{"formula": "Y₄GeS₂ (130) surface", "sg": "Cmcm, #63", "xc": "ML-r2SCAN", "work function [eV]": 3.11}